These calculated values have been blurred a little, so none is exact

Titanium on the aluminum site complexed with silicon on the aluminum site in sapphire (Al2O3) was studied in approximate DFT-HSE06, where its binding energy (positive if they attract) (Si_Al(+1) + Ti_Al(0) → Si_Al–Ti_Al(+1)) equals -0.28 eV.
Within approximate DFT-r2SCAN, interstitial boron (B(i)) diffusion in GaAs (charge state -1) is found to have a migration barrier (in all three dimensions) of 0.36 eV.
F on O's site next to P on Ge's site in alpha-quartz GeO2 [P3121] was studied in approximate DFT-HSE06 (remark: F_O–P_Ge(0) has rearranged away from the named sites), where its binding energy (positive if they attract) (F_O(-1) + P_Ge(+1) → F_O–P_Ge(0)) equals 0.94 eV.
Nitrogen on the oxygen site complexed with magnesium on the zinc site in ZnO was studied in approximate DFT-HSE06, where its binding energy (positive if they attract) (Mg_Zn(0) + N_O(-1) → Mg_Zn–N_O(-1)) equals -0.3 eV.
Within approximate DFT-r2SCAN, interstitial aluminum (Al(i)) diffusion in GaN (charge state +1) is found to have a migration barrier (within the (0 0 1) plane) of 1.63 eV.
A nitrogen vacancy complexed with carbon on the nitrogen site in AlN was studied in approximate DFT-HSE06, where its transition level above valence band (+2/+1) equals 1.49 eV.
A calcium vacancy complexed with yttrium on the calcium site in CaF2 [No. 225] was studied in approximate DFT-HSE06 (remark: the host may rearrange around Y_Ca(-1)), where its binding energy (positive if they attract) (Fermi level at the conduction band's bottom) equals -0.37 eV.
Within approximate DFT-r2SCAN, interstitial vanadium diffusion in rhombohedral LaAlO3 [No. 167] (charge state +2, unpaired electrons: 3) is found to have a migration barrier (along [1 2 -1]) of 0.97 eV.
An interstitial hydrogen atom complexed with yttrium on the hafnium site in polar orthorhombic HfO2 [No. 29] was studied in approximate DFT-HSE06, where its transition level above valence band (0/-2) equals 4.03 eV.
A substitutional tin dopant complexed with a substitutional tin dopant in Si was studied in approximate DFT-HSE06, where its binding energy (positive if they attract) (Sn_Si(0) + Sn_Si(0) → Sn_Si–Sn_Si(0)) equals -0.1 eV.
Within approximate DFT-HSE06, an interstitial fluorine atom complexed with molybdenum on the indium site in bixbyite In2O3 [No. 206] (remark: Mo_In–F_i(+2) is lower with its parts further apart; F_i(+1) can rearrange into a lower defect; F_i can rearrange into a lower defect) is found to have a binding energy (positive if they attract) (Fermi level at the host's own trapped hole's level) of 0.32 eV.
Within approximate DFT-HSE06, an interstitial hydrogen atom complexed with calcium on the zirconium site in monoclinic ZrO2 [No. 14] (remark: the host may rearrange around Ca_Zr(0)) is found to have a binding energy (positive if they attract) (between neutral defects) of 3.66 eV.
Within approximate DFT-HSE06, carbon on the silicon site complexed with carbon on the oxygen site in low quartz (SiO2) (remark: C_O–C_Si(+4) may not be converged; the host may rearrange around C_O–C_Si(+4)) is found to have a binding energy (positive if they attract) (C_O(+2) + C_Si(+1) + h⁺ → C_O–C_Si(+4)) of 3.32 eV.
O on C's site next to a vacancy of C in 3C-SiC [F-43m] was studied in approximate DFT-HSE06, where its transition level above valence band (+4/+3) equals 0.18 eV.
Tantalum on the hafnium site complexed with lanthanum on the hafnium site in ordered Hf0.5Zr0.5O2 [No. 7] (ordered mixed crystal) was studied in approximate DFT-HSE06 (remark: some electrons of La_Hf–Ta_Hf(-3) may be the host's own; some electrons of La_Hf–Ta_Hf(-4) may be the host's own), where its transition level above valence band (-3/-4) equals 5.31 eV.
Within approximate DFT-HSE06, chlorine on the oxygen site in cuprite Cu2O (remark: the host may rearrange around Cl_O(-1)) is found to have a transition level above valence band (+1/-1) of 1.46 eV.
Within approximate DFT-r2SCAN, interstitial calcium (Ca(i)) diffusion in GaSb (charge state +2) is found to have a migration barrier (in all three dimensions) of 1.21 eV.
A zinc vacancy complexed with silver on the zinc site in zincblende ZnS was studied in approximate DFT-HSE06 (remark: Ag_Zn–v_Zn can rearrange into a lower defect), where its transition level below conduction band (-1/-2) equals 1.88 eV.
Titanium on the magnesium site complexed with scandium on the magnesium site in MgO was studied in approximate DFT-HSE06, where its binding energy (positive if they attract) (Sc_Mg(+1) + Ti_Mg(+2) → Sc_Mg–Ti_Mg(+3)) equals -1.02 eV.
Within approximate DFT-HSE06, magnesium on the boron site complexed with beryllium on the boron site in BN [No. 216] is found to have a binding energy (positive if they attract) (Be_B(-1) + Mg_B(-1) → Be_B–Mg_B(-2)) of -1.04 eV.
Within approximate DFT-r2SCAN, interstitial gold (Au(i)) diffusion in rutile SnO2 [No. 136] (charge state +1) is found to have a migration barrier (along [0 0 1]) of 0.53 eV.
Within approximate DFT-r2SCAN, Ru migration by the vacancy mechanism in NiSi [Pnma] (orthorhombic, on Ni's site, paired with a vacancy of Ni) is found to have a migration barrier (along [1 0 0]) of 2.59 eV.
Within approximate DFT-HSE06, C on N's site next to Ge on Si's site in beta-Si3N4 [P63/m] is found to have a transition level above valence band (+1/0) of 1.04 eV.
As on Ge's site next to Sn on Ge's site in diamond-cubic Ge [Fd-3m] was studied in approximate DFT-HSE06, where its binding energy (positive if they attract) (between neutral defects) equals 0.08 eV.
Within approximate DFT-HSE06, magnesium on the titanium site complexed with magnesium on the titanium site in rutile TiO2 [No. 136] (remark: sensitive to the host's soft mode; the host may rearrange around Mg_Ti–Mg_Ti(0); Mg_Ti–Mg_Ti(-4) may not be converged) is found to have a transition level above valence band (0/-4) of -0.13 eV.
Within approximate DFT-HSE06, lithium on the gallium site complexed with chlorine on the oxygen site in β-Ga2O3 is found to have a binding energy (positive if they attract) (Cl_O(+1) + Li_Ga(-1) → Cl_O–Li_Ga(0)) of 1.34 eV.
P on Te's site next to interstitial H in ZnTe [F-43m] was studied in approximate DFT-HSE06, where its binding energy (positive if they attract) (between neutral defects) equals 3.75 eV.
Within approximate DFT-r2SCAN, Cl migration by the interstitial mechanism in La2O3 [P-3m1] (hexagonal, charge -1) (remark: In r2SCAN a form with the displaced host atom further from the guest, or the host further rearranged, lies up to 0.4 eV below the lowest compact form) is found to have a migration barrier (within the (0 0 1) plane) of 1.16 eV.
Within approximate DFT-HSE06, magnesium on the zinc site complexed with lithium on the zinc site in InGaZnO4 [No. 10] (ordered mixed crystal) is found to have a binding energy (positive if they attract) (Li_Zn(+1) + Mg_Zn(0) → Li_Zn–Mg_Zn(+1)) of -0.42 eV.